Machine-learning estimates, not calculations

| crystal | functional | remark | work of separation [J/m²] |
|---|---|---|---|
| film of Y3Ge5(010) on Ba2ZrO4(110) | estimated r2SCAN+rVV10 | this method failed a lab check: work of separation | 1.38 |
| film of hexagonal MoTe2(0001) on CaCrO4(100) | estimated r2SCAN+rVV10 | - | 0.33 |
| film of ScSe(100) on InI(010) | estimated r2SCAN+rVV10 | this method failed a lab check: work of separation | 0.39 |
| film of TaMoN(001) on Co2MnSi(111) | estimated r2SCAN+rVV10 | - | 2.68 |
| film of Mo5Si3(110) on SmRh(110) | estimated r2SCAN+rVV10 | - | 3.4 |
| film of PtSi(011) on Cr3C2(001) | estimated r2SCAN+rVV10 | - | 3.42 |
| film of HfGe2(010) on Dy(10-10) | estimated r2SCAN+rVV10 | - | 3 |
| film of PaAs2(001) on Zr5Te4(110) | estimated r2SCAN+rVV10 | - | 1.09 |
| film of NaI(110) on Cu2SiSe3(010) | estimated r2SCAN+rVV10 | - | 0.26 |
| film of Ni2Ge(001) on Ca(111) | estimated r2SCAN+rVV10 | - | 2.77 |
| film of Y3Ge5(011) on Cu2CdSnS4(001) | estimated r2SCAN+rVV10 | this method failed a lab check: work of separation | 1.24 |
| film of NbSb2(20-1) on SrGa4O7(100) | estimated r2SCAN+rVV10 | this method failed a lab check: work of separation | 1.12 |